Q: What does ML-DFT-r2SCAN give for the neutral Ge vacancy in niobium digermanide in #180 (Ge-rich)?
A: The ΔEf is 1.41 eV.